Estimated by a model fitted to DFT

1. Mo(110) on a CuInS2(110) substrate: surrogate r²SCAN+rVV10 (remark: this method failed a lab check: work of separation) interfacial work of separation 2.6 J/m2
2. NdCd(111) on a CoPt(101) substrate: surrogate r²SCAN+rVV10 interfacial work of separation 3.4 J/m2
3. CuZn(110)/rhombohedral trifluoride-type AlF3(11−20) stack: surrogate r²SCAN+rVV10 (remark: this method failed a lab check: a work of adhesion's change between two substrates) interfacial work of separation 0.3 J/m2
4. Sr2Si(001) on a MnTiO3(01-12) substrate: surrogate r²SCAN+rVV10 interfacial work of separation 1.3 J/m2
5. P6/mmm SrAg5(0001) on Fm-3m Al(100): surrogate r²SCAN+rVV10 interfacial work of separation 2.1 J/m2
6. Ti2N(110) on a NbO(100) substrate: surrogate r²SCAN+rVV10 interfacial work of separation 4.4 J/m2
7. I4/mcm Hf2Ge(101) on P63/mmc Hf(0001): surrogate r²SCAN+rVV10 interfacial work of separation 3.4 J/m2
8. Pd3Te2(010) on a Tc(0001) substrate: surrogate r²SCAN+rVV10 interfacial work of separation 3.1 J/m2
9. P63/mmc AuSn(0001) on P63mc MoN(10-11): surrogate r²SCAN+rVV10 interfacial work of separation 2.1 J/m2
10. HfB12(110) on a GdAlO3(001) substrate: surrogate r²SCAN+rVV10 (remark: this method failed a lab check: work of separation) interfacial work of separation 2.9 J/m2
11. HoN(100) on a NdAlO3(01-12) substrate: surrogate r²SCAN+rVV10 interfacial work of separation 1.2 J/m2
12. hexagonal NbN(10-12) on a BaPd(010) substrate: surrogate r²SCAN+rVV10 interfacial work of separation 2 J/m2